ML estimates for known or invented materials

Formula; Symmetry; System; Functional; Remark; Ionisation energy [eV]
silica; P6₃/mmc; (10-10) surface, from the bulk band edges; ML-r²SCAN; -; 9.14
LuSbO₄; P-1; (010) surface, from the bulk band edges; ML-HSE; -; 8.38
YCuOBr₂; Cmme; (001) surface, from the bulk band edges; ML-r²SCAN; -; 5.71
Bi12GeSe20; I23; (100) surface, from the bulk band edges; ML-r²SCAN; -; 5.35
AgZnF₃; R-3c; (11-20) surface, from the bulk band edges; ML-r²SCAN; -; 7.06
LiHoCdP2; P-3m1; (0001) surface, from the bulk band edges; ML-r²SCAN+rVV10; 4f levels left out; 3.50
TbHSe; P-6m2; (10-12) surface, from the bulk band edges; ML-r²SCAN; 4f levels left out; 4.35
K3AlCdH8; I4/mcm; (101) surface, from the bulk band edges; ML-r²SCAN; -; 4.97